Surrogate-model predictions

Calculations on N_int with charge +1 in Sc2O3 (Ia-3) (bixbyite) with surrogate r2SCAN yield a migration barrier of 1.49 eV.
With ML-r2SCAN, we obtain for the P_Se-V_Se pair in charge state -1 in zinc-blende ZnSe a migration barrier of 2.36 eV.
Calculations on In substituting Hf and migrating via a Hf vacancy carrying total charge -5 in HfO2 (polar orthorhombic) with ML-estimated HSE06 yield a rate-limiting migration barrier of 2.43 eV.
With estimated r2SCAN, we obtain for the +2 state of the Pd interstitial in zinc-blende ZnTe a kinetic barrier to long-range diffusion of 0.77 eV.